amorphous ZrO$_{2}$/SiO$_{2}$-doped HfO$_{2}$ (19 mol% ZrO$_{2}$ and 5 mol% SiO$_{2}$) was studied in ML-r²SCAN with HSE06's shift (remark: a learned potential made the glass; this method failed a lab check), where its predicted E$_{Tauc}$ equals 5.36 eV.
Within ML-r²SCAN+rVV10, a neutral K vacancy in K2ZnSiSe4 (space group I-4) (K-rich) is found to have a ΔE$_{f}$ of 3.54 eV.
Within ML-r²SCAN on a learned potential's paths, Ni vacancy migration in ZnNi$_{4}$Sc (space group F-43m) (path: the easiest) is found to have an E$_{m}$ of 0.92 eV.
Within ML-HSE06 hybrid DFT, TiGa$_{24}$Ge$_{5}$O$_{48}$ (space group P2/m) is found to have a predicted E$_{gap}$ of 4.12 eV.
the orthorhombic SnS(100)/cubic ZnS(100) heterojunction, coincidence cell 2 was studied in ML-r²SCAN+rVV10 with HSE06 band edges, where its valence band offset (SnS relative to ZnS) equals 0.74 eV.
Within ML-r²SCAN+rVV10, tetragonal Mo$_{3}$B$_{2}$(100) grown on cubic ZrO$_{2}$(110) (remark: this method failed a lab check) is found to have a W$_{sep}$ of 2.48 J/m2.
an Ir(001)/HfSi$_{2}$(111) stack was studied in ML-r²SCAN+rVV10 (remark: this method failed a lab check), where its W$_{sep}$ equals 5.05 J/m2.
Within ML-HSE06+SOC, the In$_{x}$Ga$_{1-x}$As (x = 0.9375)/Hg$_{0.3125}$Zn$_{0.125}$Cd$_{0.375}$Mg$_{0.1875}$Se heterojunction, pseudomorphic on InP(001) (remark: this method failed a lab check) is found to have a valence band offset (In$_{0.9375}$Ga$_{0.0625}$As relative to Hg$_{0.3125}$Zn$_{0.125}$Cd$_{0.375}$Mg$_{0.1875}$Se) of 0.75 eV.
Ga$_{2}$Ni$_{6}$Gd$_{3}$ (space group Im-3m) was studied in ML-r2SCAN meta-GGA, where its bulk modulus K equals 107 GPa.
Within ML-r2SCAN meta-GGA, CrYBi$_{2}$S$_{6}$ (space group P2$_{1}$/c) is found to have a modulus of rigidity (G) of 30.9 GPa.
Al$_{5}$AgO$_{8}$ (space group C2) was studied in ML-r2SCAN meta-GGA, where its electron effective mass equals 0.46 m_0.
BeMg$_{2}$BaH$_{8}$ (space group P2$_{1}$) was studied in ML-r2SCAN meta-GGA, where its heat of formation equals -0.34 eV per atom.